Crystal & Symmetry & Method & Remark & Result \\
\hline
glassy Se-Zn-Te (28 at.% Zn and 17 at.% Te, balance Se) & - & ML-r2SCAN+rVV10 & a learned potential made the glass & ΔE$_{f}$ -0.30 eV per atom \\
orthorhombic CsO (010)/cubic GaSb (110) heterointerface & - & ML-r2SCAN+rVV10 with HSE06 band edges & - & E$_{v}$(CsO) - E$_{v}$(GaSb) -0.71 eV \\
crystalline Pt$_{3}$Nb deposited on a-ZrO$_{2}$, with 2 O/nm² at the interface & - & ML-r2SCAN & a learned potential made the glass; this method failed a lab check & effective work function of the metal on the dielectric 4.69 eV \\
BaCa2GaO4F & I4/mcm & ML-HSE06 & - & electronic contribution to the dielectric constant 3.32 \\